Surrogate-model predictions

formula & method & remark & result \\
\hline
Fm-3m ZrN(100) covered by R-3m Bi(0001) & surrogate r²SCAN+rVV10 & - & work per unit area to separate the interface into two free surfaces 0.9 J m-2 \\
F-43m TmNiSb(110) covered by P-43m Cu3TaS4(110) & surrogate r²SCAN+rVV10 & - & work per unit area to separate the interface into two free surfaces 1.4 J m-2 \\
Pm-3m CuAu3(111) covered by Pm-3m Pd3Sn(111) & surrogate r²SCAN+rVV10 & - & work per unit area to separate the interface into two free surfaces 2.8 J m-2 \\
Fm-3m Ag(111) covered by Fd-3m LaNi2(111) & surrogate r²SCAN+rVV10 & - & work per unit area to separate the interface into two free surfaces 2.1 J m-2 \\
K(110) on Ta2O5(100) (B-type pentoxide type) & surrogate r²SCAN+rVV10 & this method failed a lab check: a work of adhesion's change between two substrates & reversible work per unit area to separate the interface into two free surfaces 0.8 J m-2 \\
I4/mmm Ba4Sb2O(001) covered by Pm-3m SrHg(100) & surrogate r²SCAN+rVV10 & this method failed a lab check: work of separation & work per unit area to separate the interface into two free surfaces 0.7 J m-2 \\
I-4 BAsO4(100) covered by Pm-3n Mo3Ga(100) & surrogate r²SCAN+rVV10 & this method failed a lab check: work of separation & work per unit area to separate the interface into two free surfaces 1.6 J m-2 \\
Cmcm CaPtO3(011) covered by P3m1 CuScS2(11-20) & surrogate r²SCAN+rVV10 & - & work per unit area to separate the interface into two free surfaces 1.7 J m-2 \\
P63/mmc Zr(10-11) on Fm-3m DyH2(110) & surrogate r²SCAN+rVV10 & - & work per unit area to separate the interface into two free surfaces 2.2 J m-2 \\
Cmcm SrSn(010) covered by P21212 Pd7Se4(110) & surrogate r²SCAN+rVV10 & - & work per unit area to separate the interface into two free surfaces 1.8 J m-2 \\
Im-3m Na(110) on P63/mmc Lu(0001) & surrogate r²SCAN+rVV10 & - & work per unit area to separate the interface into two free surfaces 1.1 J m-2 \\
Immm RbO(011) covered by Im-3m W(100) & surrogate r²SCAN+rVV10 & this method failed a lab check: work of separation & work per unit area to separate the interface into two free surfaces 0.5 J m-2 \\